Machine-learning estimates, not calculations

orthorhombic PtSi(100)/tetragonal MgSiAs₂(001) interface
functional: ML-r²SCAN+rVV10
remark: this method failed a lab check: work of separation
ideal work of separation: 2.12 J/m2

rhombohedral ZnGeO₃(0001)/cubic NaF(100) interface
functional: ML-r²SCAN+rVV10
ideal work of separation: 0.64 J/m2

β-Ta₂N(112̄1̄)/bcc Na(110) interface
functional: ML-r²SCAN+rVV10
ideal work of separation: 1.24 J/m2

α-CdP₂(100)/cubic PrN(100) interface
functional: ML-r²SCAN+rVV10
ideal work of separation: 0.94 J/m2